Y₃Ge₄(001) on an yttrium oxide (110) substrate by ML-r2SCAN+rVV10 with HSE06 band edges (remark: this method failed a lab check) => n-type Schottky barrier height 1.41 eV
Li₂AuGa₂ (R-3m, #166), (11-20) slab by ML-r2SCAN => E_vac − E_F 3.95 eV
CsRbSc₄F₁₄ (Pna2₁, #33) by ML-HSE06 => predicted energy band gap 8.58 eV
PaNpO6 (I4/mmm) by ML-HSE06 => predicted energy band gap 2.72 eV
Hf₁₅RuO₃₂ (P1, #1), (011) slab by ML-r2SCAN => specific surface energy 1.56 J m⁻²
MgAl₄SiP₆ (I2₁2₁2₁, #24) by ML-r2SCAN => effective mass of electrons 0.38 m0
Ca₅Cr₃O₁₃ (P1, #1), (10-1) slab by an ML model of the study of adsorption in HSE06 (starting from r2SCAN's structures) => hybrid-DFT (HSE06) adsorption energy for *F -0.24 eV
CaLaCuSeS₂ (Cmcm, #63) by ML-r2SCAN and r2SCAN+rVV10 => optical permittivity ε_opt 6.18
Ca₃GeO(001) on a lead selenide (100) substrate by ML-r2SCAN+rVV10 (remark: this method failed a lab check) => work of separation (WoS) 1.00 J m⁻²
stack of two ScAsSe₄ monolayers by ML-r2SCAN+rVV10 (remark: this method failed a lab check) => reversible work of separation per unit interface area 0.272 J m⁻²
ruthenium(0001) on a NiSi₃P₄(100) substrate by ML-r2SCAN+rVV10 with HSE06 band edges (remark: this method failed a lab check) => n-type Schottky barrier height 0.52 eV
terbium arsenide (100) on a polar orthorhombic zirconia(210) substrate by ML-r2SCAN+rVV10 (remark: this method failed a lab check) => work of separation (WoS) 1.20 J m⁻²
nickel(111) on a SrGa₄O₇(001) substrate by ML-r2SCAN+rVV10 with HSE06 band edges (remark: this method failed a lab check) => n-type Schottky barrier height 1.29 eV
Ag(Ge₄H₄P₂)(PO₂) (C2/c, #15) by ML-r2SCAN+rVV10 => m_h* 0.91 m0
cadmium(10-10)/ML α-In₂Se₃ (tetrahedral indium down) by ML-r2SCAN+rVV10 with HSE06 band edges (remark: this method failed a lab check) => n-type Schottky barrier height 0.15 eV
Hf (P6/mmm, #191), dilute solid solution of tin by ML-r2SCAN => solution enthalpy referenced to the pure solute element -0.74 eV